Crystal & Theory & Remark & Effective work function [eV] \\
\hline
AgNb/amorphous HfSiO4, with 7 O/nm² at the interface & ML-r2SCAN meta-GGA & a learned potential made the glass; this method failed a lab check & 4.95 \\